Properties predicted by machine learning for real and hypothetical materials (not first-principles results)

ML-r²SCAN gives Au3YAs (space group I4mm, #107) an incompressibility of 107 GPa. ML-r²SCAN gives a crystalline AgTi electrode on a-ZrO2, with 4.5 interfacial O atoms per nm² (remark: a learned potential made the glass; this method failed a lab check) an effective work function of 3.68 eV. ML-r²SCAN+U predicts that MnAl2Sb2V6O24 (space group R-3, #148) (remark: without LO-TO splitting) has an ω_max(Γ) of 1031 cm⁻¹. ML-GGA-PBEsol gives Au2Ba8S (space group C2/m, #12) a predicted E_gap of 0.00 eV. ML-r²SCAN+rVV10 and PBEsol+U predicts that In4MnCdS8 (space group Cm, #8) has a high-frequency dielectric constant ε_∞ of 6.64. ML-HSE06 gives Tl16Ca12Se27O9 (space group P-1, #2) a predicted E_gap of 0.73 eV. ML-r²SCAN+rVV10 predicts that monolayer α-In2Se3 (octahedral In down) on In(001) has an unrelaxed work of separation W_sep of 0.51 J/m^2. ML-r²SCAN+rVV10 with HSE06 band edges gives Fm-3m Ir(111) on R-3 ZnPdF6(0001) (remark: this method failed a lab check) a Schottky barrier to the conduction band of 0.77 eV. ML-r²SCAN gives CdTl6F8 (space group R-3, #148) an effective mass of electrons of 0.84 m0. ML-r²SCAN+U predicts that neutral V_O in Ti2Ga6Mg6BaO20 (space group R-3, #148) (O-rich) has a formation energy of 5.14 eV. ML-r²SCAN+rVV10 with HSE06 band edges gives hexagonal MoS2(0001)/cubic LaP(100) a valence band discontinuity ΔE_v (positive if higher in MoS2) of -0.98 eV. ML-r²SCAN+rVV10 gives LaAsPo (space group Pnma, #62) a G of 37.6 GPa. ML-r²SCAN+rVV10 gives glassy P21.6La9.7O68.7 (remark: a learned potential made the glass) a ρ of 3.79 g cm⁻³. ML-HSE06 with spin–orbit coupling gives GaAs0.5625P0.4375/Al0.875Ga0.125As0.8125P0.1875 on In0.25Al0.75Sb(001) (remark: this method failed a lab check) a conduction band discontinuity ΔE_c (positive if higher in Al0.875Ga0.125As0.8125P0.1875) of 0.34 eV. an ML model of a dielectric-dependent hybrid with spin–orbit coupling predicts that the La0.5Bi0.5ScO3/NaSbO3 heterojunction, pseudomorphic on SrTiO3(001) (remark: this method failed a lab check) has a valence band discontinuity ΔE_v (positive if higher in La0.5Bi0.5ScO3) of 1.69 eV. ML-HSE06 with spin–orbit coupling gives the InGaN (In content 12.5%)/In0.0625Al0.6875Ga0.25N heterojunction, pseudomorphic on AlN(0001) (remark: this method failed a lab check) a conduction band discontinuity ΔE_c (positive if higher in In0.0625Al0.6875Ga0.25N) of 1.00 eV. ML-r²SCAN+U+rVV10 predicts that CdNiGeTeO8 (space group Cc) has a formation energy from the elements of -1.30 eV atom⁻¹. ML-HSE06 gives VLiTeO6 (space group Cm, #8) a predicted E_gap of 3.46 eV. ML-r²SCAN gives Ti4CdCu3O12 (space group Im-3, #204) an effective mass of electrons of 2.02 m0. ML-r²SCAN gives the ZrLa2O5 (11-2) surface (space group C2/c, #15) an E_vac − E_VBM of 5.69 eV. ML-r²SCAN gives Cr9Er6P5Se15 (space group Cm, #8) (remark: without LO-TO splitting) an ω_max(Γ) of 374 cm⁻¹. ML-r²SCAN with HSE06's shift gives glassy Sc15.4Ta10.4B10O64.2 (remark: a learned potential made the glass; this method failed a lab check) a predicted optical band gap (Tauc) of 5.08 eV. ML-r²SCAN+rVV10 with HSE06 band edges gives Ag vacancy in AgZnSiTe3 (space group P21/c) (in the growth that favours it most) (remark: further charges may be stable) a formation energy with the Fermi level at midgap of -0.09 eV. ML-r²SCAN+rVV10 gives orthorhombic AlInN2(110) [wurtzite (10-10)] on top of cubic ThN(100) (remark: this method failed a lab check) a separation work of 2.50 J/m^2. ML-r²SCAN predicts that cobalt containing dissolved beryllium at 500 kelvin has a free energy of solute segregation to grain boundaries of -0.32 eV. ML-HSE06 gives trizinc bis(orthophosphate) (Zn3(PO4)2) (space group P-1, #2) a high-frequency dielectric constant ε_∞ of 2.77. ML-r²SCAN predicts that the TaAl3Te4 (110) surface (space group I-43m, #217) has a surface energy per unit area of 0.23 J/m^2. ML-r²SCAN with HSE06's shift predicts that amorphous Si77Na23 oxide (remark: a learned potential made the glass; this method failed a lab check) has a predicted optical band gap (Tauc) of 6.45 eV. ML-HSE06 with spin–orbit coupling predicts that InAs/In0.4375Al0.0625Ga0.5As on InP(001) (remark: this method failed a lab check) has a valence band discontinuity ΔE_v (positive if higher in InAs) of 0.16 eV. ML-r²SCAN gives the LiRbSeO4 (11-20) surface (space group P63, #173) a surface energy per unit area of 0.40 J/m^2. ML-r²SCAN predicts that amorphous Ti61Nb14Si13Zr12 oxide (remark: a learned potential made the glass) has a zero-frequency dielectric constant of 22.7. ML-r²SCAN gives a CoZn electrode on a-ZrO2 (remark: a learned potential made the glass; this method failed a lab check) an effective work function of 3.86 eV.